# Surrogate-model predictions for materials that may not exist (not simulated directly)

ML-r²SCAN+rVV10 with HSE06 band edges run on monolayer WSe2 on RuO2(110) (remark: this method failed a lab check) finished: electron barrier height = 1.6 eV
ML-r²SCAN+rVV10 with HSE06 band edges run on monolayer MoTe2 on NbSe2 (remark: this method failed a lab check) finished: electron barrier height = 1.4 eV
ML-r²SCAN+rVV10 with HSE06 band edges run on ML MoS₂ in contact with WSi₂(110) (remark: this method failed a lab check) finished: electron barrier height = 0.5 eV
ML-r²SCAN+rVV10 with HSE06 band edges run on monolayer SnS on Ti3C2Cl2 (remark: this method failed a lab check) finished: electron barrier height = 1.6 eV
ML-r²SCAN+rVV10 with HSE06 band edges run on ML MoSi₂N₄ in contact with Tl(0001) (remark: this method failed a lab check) finished: electron barrier height = 0.0 eV
ML-r²SCAN+rVV10 with HSE06 band edges run on ML WSi₂N₄ in contact with Au(111) (remark: this method failed a lab check) finished: electron barrier height = 1.6 eV
ML-r²SCAN+rVV10 with HSE06 band edges run on ML WSi₂N₄ in contact with IrTe₂ (remark: this method failed a lab check) finished: electron barrier height = 2.0 eV
ML-r²SCAN+rVV10 with HSE06 band edges run on ML WSi₂N₄ in contact with TiC(100) (remark: this method failed a lab check) finished: electron barrier height = 1.4 eV
ML-r²SCAN+rVV10 with HSE06 band edges run on monolayer MoSSe (S side down) on RhTe2 (remark: this method failed a lab check) finished: electron barrier height = 0.6 eV
ML-r²SCAN+rVV10 with HSE06 band edges run on ML GaS in contact with RuAl(110) (remark: this method failed a lab check) finished: electron barrier height = 0.9 eV
ML-r²SCAN+rVV10 with HSE06 band edges run on ML GaTe in contact with TiSe₂ (remark: this method failed a lab check) finished: electron barrier height = 1.7 eV
ML-r²SCAN+rVV10 with HSE06 band edges run on ML WSe₂ in contact with TaN(100) (remark: this method failed a lab check) finished: electron barrier height = 0.4 eV
ML-r²SCAN+rVV10 with HSE06 band edges run on ML GeS in contact with Ti(0001) (remark: this method failed a lab check) finished: electron barrier height = 1.4 eV
ML-r²SCAN+rVV10 with HSE06 band edges run on ML GeS in contact with VSe₂ (remark: this method failed a lab check) finished: electron barrier height = 1.9 eV
ML-r²SCAN+rVV10 with HSE06 band edges run on ML WSSe (S side down) in contact with Mo(100) (remark: this method failed a lab check) finished: electron barrier height = 0.6 eV
ML-r²SCAN+rVV10 with HSE06 band edges run on ML HfSe₂ in contact with IrTe₂ (remark: this method failed a lab check) finished: electron barrier height = 0.3 eV
ML-r²SCAN+rVV10 with HSE06 band edges run on ML WS₂ in contact with Ti₂CCl₂ (remark: this method failed a lab check) finished: electron barrier height = 0.9 eV
ML-r²SCAN+rVV10 with HSE06 band edges run on ML MoSSe (S side down) in contact with HfSiS (remark: this method failed a lab check) finished: electron barrier height = 0.5 eV
ML-r²SCAN+rVV10 with HSE06 band edges run on monolayer HfSe2 on NiTe2 (remark: this method failed a lab check) finished: electron barrier height = 0.2 eV
ML-r²SCAN+rVV10 with HSE06 band edges run on ML ZrS₂ in contact with HfSiS (remark: this method failed a lab check) finished: electron barrier height = 0.3 eV
ML-r²SCAN+rVV10 with HSE06 band edges run on ML HfS₂ in contact with CoSi₂(111) (remark: this method failed a lab check) finished: electron barrier height = 0.4 eV
ML-r²SCAN+rVV10 with HSE06 band edges run on ML PtTe₂ in contact with NiSi₂(111) (remark: this method failed a lab check) finished: electron barrier height = 0.8 eV
ML-r²SCAN+rVV10 with HSE06 band edges run on monolayer MoS2 on Co(10-10) (remark: this method failed a lab check) finished: electron barrier height = 0.7 eV
ML-r²SCAN+rVV10 with HSE06 band edges run on monolayer HfSe2 on ZrSiSe (remark: this method failed a lab check) finished: electron barrier height = 0.3 eV